Estimated by a model fitted to DFT

{"formula": "Zr(101̄0) deposited on Cu₂HgSiS₄(110)", "xc": "ML-predicted r2SCAN+rVV10", "remark": "this method failed a lab check: work of separation", "work of separation [J/m²]": 2.7}
{"formula": "P4/mmm MnPd(110) on P63mc GaN(10-10)", "xc": "ML-predicted r2SCAN+rVV10", "remark": "this method failed a lab check: work of separation", "work of separation [J/m²]": 2.2}
{"formula": "V(100) deposited on YCuO₂(112̄0)", "xc": "ML-predicted r2SCAN+rVV10", "remark": "this method failed a lab check: work of separation", "work of separation [J/m²]": 2.2}
{"formula": "Be(0001)/C40-structured VSi₂(112̄1) interface", "xc": "ML-predicted r2SCAN+rVV10", "remark": "this method has passed no lab check, and failed one on pairs that react", "work of separation [J/m²]": 2.8}
{"formula": "LuRh₂(100) deposited on KErS₂(101̄4)", "xc": "ML-predicted r2SCAN+rVV10", "remark": "this method failed a lab check: work of separation", "work of separation [J/m²]": 1.3}
{"formula": "Ta₂Si(101) deposited on WP₂(010)", "xc": "ML-predicted r2SCAN+rVV10", "work of separation [J/m²]": 2.8}
{"formula": "PdHg(101) deposited on monoclinic BiVO₄(111̄)", "xc": "ML-predicted r2SCAN+rVV10", "remark": "this method failed a lab check: work of separation", "work of separation [J/m²]": 0.7}
{"formula": "ZnTe(110) deposited on YNiSb(110)", "xc": "ML-predicted r2SCAN+rVV10", "work of separation [J/m²]": 1.6}
{"formula": "PtP₂(110) deposited on AlGaAs₂(100) [zincblende (110)]", "xc": "ML-predicted r2SCAN+rVV10", "work of separation [J/m²]": 1.9}
{"formula": "ScSi(010) deposited on YSF(0001)", "xc": "ML-predicted r2SCAN+rVV10", "remark": "this method failed a lab check: work of separation", "work of separation [J/m²]": 1.3}
{"formula": "Ca(100) deposited on hexagonal Si₃N₄(101̄0)", "xc": "ML-predicted r2SCAN+rVV10", "remark": "this method failed a lab check: work of separation", "work of separation [J/m²]": 2.8}
{"formula": "CaAg(010) deposited on CaCO₃(213̄4)", "xc": "ML-predicted r2SCAN+rVV10", "remark": "this method failed a lab check: work of separation", "work of separation [J/m²]": 1.1}
{"formula": "cubic CdSe(100) deposited on Si₃Ge(110) [diamond structure (100)]", "xc": "ML-predicted r2SCAN+rVV10", "work of separation [J/m²]": 1.4}
{"formula": "CdCl₂(0001) deposited on AgGaSe₂(110)", "xc": "ML-predicted r2SCAN+rVV10", "work of separation [J/m²]": 0.2}
{"formula": "HfN(100) deposited on NdTe(100)", "xc": "ML-predicted r2SCAN+rVV10", "work of separation [J/m²]": 1.2}
{"formula": "Hf₃Al₃C₅(0001) deposited on Zr₃Te(101)", "xc": "ML-predicted r2SCAN+rVV10", "work of separation [J/m²]": 2.6}
{"formula": "Sr(111)/rock salt-structured HfN(110) interface", "xc": "ML-predicted r2SCAN+rVV10", "remark": "this method has passed no lab check, and failed one on pairs that react", "work of separation [J/m²]": 2.1}
{"formula": "δ-NbN(100) deposited on CdTe(100)", "xc": "ML-predicted r2SCAN+rVV10", "remark": "this method failed a lab check: work of separation", "work of separation [J/m²]": 0.6}
{"formula": "Fm-3m NbN(100) on F-43m CdSe(100)", "xc": "ML-predicted r2SCAN+rVV10", "remark": "this method failed a lab check: work of separation", "work of separation [J/m²]": 0.9}
{"formula": "P63/mmc Ru2B3(10-10) on Pm-3m SrMg(110)", "xc": "ML-predicted r2SCAN+rVV10", "work of separation [J/m²]": 2.6}
{"formula": "CoGa₃(111) deposited on Li₃As(101̄0)", "xc": "ML-predicted r2SCAN+rVV10", "remark": "this method failed a lab check: work of separation", "work of separation [J/m²]": 1.1}
{"formula": "YNi₂(110) deposited on TiNiSn(110)", "xc": "ML-predicted r2SCAN+rVV10", "remark": "this method failed a lab check: work of separation", "work of separation [J/m²]": 3.4}
{"formula": "Sr(111)/orthorhombic perovskite-structured CaSnO₃(001) interface", "xc": "ML-predicted r2SCAN+rVV10", "remark": "this method failed a lab check: a work of adhesion's change between two substrates", "work of separation [J/m²]": 2.3}
{"formula": "LuMg(100) deposited on Cd(0001)", "xc": "ML-predicted r2SCAN+rVV10", "work of separation [J/m²]": 2.2}
{"formula": "Rh(110) deposited on GaP(111)B", "xc": "ML-predicted r2SCAN+rVV10", "remark": "this method failed a lab check: work of separation", "work of separation [J/m²]": 3.8}
{"formula": "AuSn(101̄0) deposited on InPO₄(010)", "xc": "ML-predicted r2SCAN+rVV10", "remark": "this method failed a lab check: work of separation", "work of separation [J/m²]": 0.8}
{"formula": "La₂SiO₅(101̄) deposited on Sr₃GeO(100)", "xc": "ML-predicted r2SCAN+rVV10", "work of separation [J/m²]": 0.9}
{"formula": "Os(0001) deposited on Y₅Si₃(0001)", "xc": "ML-predicted r2SCAN+rVV10", "work of separation [J/m²]": 4}
{"formula": "Hf(0001) deposited on SrTiO₃(110)", "xc": "ML-predicted r2SCAN+rVV10", "remark": "this method failed a lab check: work of separation", "work of separation [J/m²]": 2.9}
{"formula": "Ti(0001)/FeB-structured TiSi(001) interface", "xc": "ML-predicted r2SCAN+rVV10", "remark": "this method has passed no lab check, and failed one on pairs that react", "work of separation [J/m²]": 4.2}
{"formula": "Pt(110) deposited on Pt₂B(0001)", "xc": "ML-predicted r2SCAN+rVV10", "work of separation [J/m²]": 3.7}
{"formula": "P6/mmm LaZn5(10-10) on Fm-3m Ca(100)", "xc": "ML-predicted r2SCAN+rVV10", "work of separation [J/m²]": 1.9}